formula  space group  functional  c-axis hole mass m_h,c [m_0]
tetragonal Na2LiY3Mg3F18  P42/m  ML-r2SCAN  12.9
monoclinic LaAgF4  Pc  ML-r2SCAN  11.0
tetragonal Ba8Zr3Sb2Se11  I4/mmm  ML-r2SCAN+rVV10  3.2
orthorhombic Rb2CuCl3  Pnma  ML-r2SCAN+rVV10  25.8
trigonal SrSn2Te3  P-3m1  ML-r2SCAN+rVV10  0.34
trigonal CsNaAsH  P3m1  ML-r2SCAN+rVV10  4.8
orthorhombic MgTm2O4  Pbcm  ML-r2SCAN+U  2.28
monoclinic Li3FeO4  P2/c  ML-r2SCAN+U  4.0
orthorhombic BaSe3S6  Cmc21  ML-r2SCAN+rVV10  1.21
rhombohedral Y3Cu2Sb3O14  R-3m  ML-r2SCAN+U  6.2
orthorhombic BaMgSnAs2  Cmc21  ML-r2SCAN+rVV10  0.62
orthorhombic Mg3WP4  Pca21  ML-r2SCAN+rVV10  1.32